| formula | space group | method | shear modulus [GPa] |
|---|---|---|---|
| Tl4ZnAs4O | No. 160 | ML-r2SCAN+rVV10 | 17.7 |